# A fitted model's guesses for real and hypothetical materials (not calculations)

Ca3SbBO3 [P63/mmc] by ML-r2SCAN+rVV10 => mean lattice thermal conductivity with one isotope of each element at 300 K by the Boltzmann equation in r2SCAN 3.01 W/(m K)
Ca2MgAs2 [Cmc2_1], gadolinium-for-calcium substitution (GdCa) by ML-HSE (remark: further charges may be stable; 4f levels left out) => transition level above valence band (+1/0) 1.88 eV
Pnma Ni2Si(001)/R-3m RbLuS2(0001) stack by ML-r2SCAN+rVV10 (remark: this method failed a lab check) => work of separation 0.39 J/m²
Fd-3m MgAl2O4(110) grown on P-3m1 BaMg2As2(0001) by ML-r2SCAN+rVV10 with HSE06 band edges => valence offset (film less substrate) -3.86 eV
interface between K(110) and diamond-type C(001) by ML-r2SCAN+rVV10 with HSE06 band edges => electron barrier 3.78 eV
Ba2Ca2VRuO10 [P2_1/c] by ML-r²SCAN (remark: without LO-TO splitting) => highest zone-center phonon 861 cm⁻¹
Ni(001) on MgO(001) (rock salt structure) by ML-r2SCAN+rVV10 with HSE06 band edges => electron barrier 3.38 eV
LiInS2 [I41/amd] by ML-r²SCAN => static dielectric constant 31.9
amorphous Al58C22H20 (at.%, mass density 1.954 g cm⁻³) by ML-r2SCAN+rVV10 (remark: a learned potential made the glass) => Young's modulus 101 GPa
Na3Ba3AlSb4 [P6_3mc] by ML-HSE06+D3 => predicted band gap 1.15 eV
amorphous Ge51Sb8Te41 (at.%) by ML-HSE (remark: a learned potential made the glass) => predicted gap without tail states 1.24 eV
amorphous Ta92Pb8 oxide by ML-r2SCAN+rVV10 (remark: a learned potential made the glass) => formation energy -2.95 eV/atom
Ca2ZnSnF8 [Cmmm] by ML-r²SCAN => bulk modulus 77 GPa
Ag2MgSn2F8 [Pmmm] by an ML model of an optimally tuned hybrid with spin-orbit coupling => predicted band gap 4.85 eV
amorphous Ta60Ni40 oxide by ML-r2SCAN with HSE06's shift (remark: a learned potential made the glass; this method failed a lab check) => predicted Tauc gap 4.55 eV
PtSc2O4 [I4/mmm] by ML-r²SCAN => shear modulus 63 GPa
Fm-3m KBr(100) grown on I-4 Cu2ZnSnS4(100) by ML-r2SCAN+rVV10 with HSE06 band edges => valence offset (film less substrate) -0.19 eV
Ca3La3In10Si10 [C2/m] by ML-r²SCAN => formation energy -0.37 eV per atom
EuMn4GaFe7 [R-3m], (01-18) surface plane by an ML model of the study of adsorption in HSE06+D4 (starting from r2SCAN's structures) => adsorption energy of H by HSE06+D4 -0.96 eV
Pmmn Ag3Sn(001)/Pnma CaZrO3(010) contact by ML-r2SCAN+rVV10 with HSE06 band edges (remark: this method failed a lab check) => electron barrier 2.08 eV
Cs4BaCl6 [R-3c] by ML-r2SCAN+rVV10 => hole mass 10.7 m_e
interface between Ni(001) and LaScO3(010) by ML-r2SCAN+rVV10 (remark: this method failed a lab check) => work of separation 1.78 J/m²
Na2PaPu2S6 [C2/m] by ML-r2SCAN+rVV10 => electron effective mass 10.1 electron masses
β-Al0.5In0.5GaO3/β-Ga2O3 heterostructure, pseudomorphic on β-In0.25Ga1.75O3(010) by an ML model of a dielectric-dependent hybrid + SOC (remark: this method failed a lab check) => hole barrier from the first layer into the second 0.17 eV